{"formula": "BiIr7PdPr6Si7", "sg": "P3m1, #156", "xc": "ML-DFT-r2SCAN", "G [GPa]": 51}
{"formula": "CaClN3", "sg": "P21/m, #11", "xc": "ML-DFT-r2SCAN", "G [GPa]": 22.3}